Estimates for ideal, clean interfaces

I4/mcm Mo5Si3(110) on P6222 NbSi2(10-10) by estimated r2SCAN+rVV10 -> work of separation 3.88 J/m²
In(101) on Re-ended ReB2(0001) (rhenium diboride structure) by estimated r2SCAN+rVV10 (remark: this method has passed no lab check, and failed one on pairs that react) -> work of separation 2.86 J/m²
α-Ta(100)/cubic Cu3Au(100) junction by estimated r2SCAN+rVV10 -> work of separation 3.97 J/m²
Co2Si-type Ni2Ge(100)/FeB-type ZrGe(110) junction by estimated r2SCAN+rVV10 -> work of separation 2.53 J/m²
cubic LaPt2(111)/hexagonal HfB2(10-11) junction by estimated r2SCAN+rVV10 -> work of separation 3.02 J/m²
CuZn(110) on Zr-ended ZrB2(0001) (aluminium diboride structure) by estimated r2SCAN+rVV10 (remark: this method has passed no lab check, and failed one on pairs that react) -> work of separation 3.7 J/m²
orthorhombic Ba2ZnAs2(010)/cubic BaSe(100) junction by estimated r2SCAN+rVV10 -> work of separation 0.82 J/m²
perovskite KTaO3(110)/rhombohedral CdCN2(11-20) junction by estimated r2SCAN+rVV10 -> work of separation 1 J/m²
orthorhombic Ag2BaSnSe4(010)/InSe(0001) (P-6m2) junction by estimated r2SCAN+rVV10 -> work of separation 0.22 J/m²
hexagonal Hf(0001)/rhombohedral ZnSnF6(01-12) junction by estimated r2SCAN+rVV10 (remark: this method failed a lab check: work of separation) -> work of separation 4.02 J/m²
P63/mmc MnAs(10-10) on P-421c Pd4Se(001) by estimated r2SCAN+rVV10 -> work of separation 2.54 J/m²
orthorhombic V2C(110)/hexagonal NbSe2(0001) junction by estimated r2SCAN+rVV10 -> work of separation 2.79 J/m²
hexagonal Zn(0001)/hexagonal Si3N4(10-10) junction by estimated r2SCAN+rVV10 (remark: this method failed a lab check: work of separation) -> work of separation 1.69 J/m²
orthorhombic TiGe2(010)/α-Ta(100) junction by estimated r2SCAN+rVV10 -> work of separation 3.67 J/m²
P63/mmc Zr3Al3C5(0001) on F-43m GaAs(110) by estimated r2SCAN+rVV10 (remark: this method failed a lab check: work of separation) -> work of separation 1.71 J/m²
Fm-3m TiN(100) on I4/m Nb4N5(001) by estimated r2SCAN+rVV10 -> work of separation 3.85 J/m²